# Neural-network predictions for materials that may not exist

[ML-r2SCAN meta-GGA] TlAlSi2O6 in I41/a: isotope-pure κ_ph at T = 300 K, averaged over directions (BTE, r2SCAN) = 1.00 W/(m·K)
[ML-r2SCAN meta-GGA] ZrTa2N4 in Cmcm: formation energy = -1.47 eV atom⁻¹
[ML-r²SCAN+rVV10] CaLa₂AlN in P4/mmm: K_0 = 67 GPa
[ML-r²SCAN+rVV10] KNa₃Bi₄S₈ in R3̄m: K_0 = 47.6 GPa
[ML-r²SCAN+U and HSE06] Rb₂PbO₄ in Pnma: ε_s = 7.4
[ML-r²SCAN+rVV10] Tl2AgBr3Cl in Amm2: average electron effective mass = 2.10 m_0
[ML-r²SCAN+rVV10] tetragonal Ta₃B₂(100) on monoclinic ZnV₂O₆(001) (remark: this method failed a lab check): work of separation (WoS) = 2.96 J/m2
[ML-r2SCAN meta-GGA] (ZnO)₀.₆₃(B₂O₃)₀.₂₇₄(La₂O₃)₀.₀₉₆ glass (remark: a learned potential made the glass): total dielectric constant (electronic + ionic) = 11.5
[ML-r2SCAN meta-GGA] Ag5F in P-3m1: estimated band gap = 0.00 eV
[ML-r2SCAN meta-GGA] Cu2MgO4 in R3m: estimated band gap = 0.00 eV
[ML-HSE06 hybrid DFT] CaBi₂Sb₂O₇ in P1̄: estimated band gap = 3.12 eV
[ML-r²SCAN+rVV10] La₂PbN in P4/nmm: formation energy = -1.16 eV atom⁻¹